Estimates, from a fitted model

# ML-estimated minimum direct gap [electron-volts]; ML-estimated formation enthalpy [eV per atom]
K2Mn8O17 (space group Pnma, no. 62) 2.05 -1.95
Ge0.76Pb0.24S 1.43 -0.41
Tl0.3Gd0.7In5S8 2.47 -0.91
Li3AsO3 (space group R3c, no. 161) 5.52 -2.02
Al0.135In0.5Ga0.365As0.05P0.95 2.16 -0.45
GaP0.96Bi0.04 2.13 -0.48
Ge0.13Sr0.87O 4.49 -2.89
GdSeI 2.70 -1.90
EuHI0.04Cl0.96 (space group P4/nmm, no. 129) 2.57 -1.79
BiCuO8Ti2 1.64 -2.07
Mn3Te2Br2 2.03 -0.78
Sn0.008Ge0.966Si0.0239C0.0021 0.85 0.00
LuSn3P3 0.76 -0.51
LaCrN3 1.70 -1.02
CsHgScTe3 1.39 -1.02
Ba4Ga2Te2O5 2.30 -2.45
Rb1.5Cs0.5O (space group R-3m, no. 166) 2.61 -1.19
K2Ge2Pt 0.76 -0.41
Zn2Ga2Te5 (space group P-3m1) 1.19 -0.51
Ta0.5Ge0.5N0.5O1.5 3.69 -2.08
BaCuPtS3 1.53 -1.09
Sr2GeTe4 0.89 -1.11
ordered TlInTe0.5S1.5 1.94 -0.55
InSrO2 2.58 -2.37
ordered Mg1.5Cd0.5In2Te5 1.53 -0.61
SrTbSe3Cu (space group Cmcm, no. 63) 2.24 -1.75
Rb3Ge3BP4 2.00 -0.36
KCl0.83Br0.17 7.57 -2.23
Sr2NiTi2O7 (space group P-421m) 3.68 -3.03
La1.7Bi0.3S3 2.07 -2.10
AgIn0.99Sn0.01O2 2.97 -1.25